ML estimates (not first-principles results):

We ran ML-r2SCAN on Hf5Nb2Rh [Fmm2] and found that its ρλ is 12 ×10⁻¹⁶ Ω m². We ran ML-r2SCAN on PdRh2RuSr8 [Cm] and found that its ρλ is 42 ×10⁻¹⁶ Ω m². We ran ML-r2SCAN on Au6La2Y [P6/mmm] and found that its ρλ is 14 ×10⁻¹⁶ Ω m². We ran ML-r2SCAN on LaPd9Sn2 [P4/mmm] and found that its ρλ is 35 ×10⁻¹⁶ Ω m². When Gd2Pt6Si [Pbam] is calculated with ML-r2SCAN, the ρλ is 24 ×10⁻¹⁶ Ω m². When AuPd3VZn [P4/mmm] is calculated with ML-r2SCAN, the ρλ is 16 ×10⁻¹⁶ Ω m². When Sc2CoSi2 [C2/m] is calculated with ML-r2SCAN, the ρλ is 29 ×10⁻¹⁶ Ω m². We ran ML-r2SCAN on NiPtSi2 [Pmma] and found that its ρλ is 14 ×10⁻¹⁶ Ω m². We ran ML-r2SCAN on Cu2Ga3Pd12Sr [I41/amd] and found that its ρλ is 19 ×10⁻¹⁶ Ω m². When Al2AuLaNi [P4/nmm] is calculated with ML-r2SCAN, the ρλ is 13 ×10⁻¹⁶ Ω m². We ran ML-r2SCAN on AgIn4Ir [C2/c] and found that its ρλ is 17 ×10⁻¹⁶ Ω m². We ran ML-r2SCAN on CoMnPdSb [F-43m] and found that its ρλ is 15 ×10⁻¹⁶ Ω m². We ran ML-r2SCAN on Sr2Ca2Zn6Sn5Pt3 [P2/m] and found that its ρλ is 25 ×10⁻¹⁶ Ω m². We ran ML-r2SCAN on ordered InS0.5Se0.5 [R-3m] and found that its ρλ is 16 ×10⁻¹⁶ Ω m². We ran ML-r2SCAN on Y3ZrAl4PdPt3Rh4 [Pmm2] and found that its ρλ is 20 ×10⁻¹⁶ Ω m². We ran ML-r2SCAN on K3BaSi8 [P6/mmm] and found that its ρλ is 24 ×10⁻¹⁶ Ω m².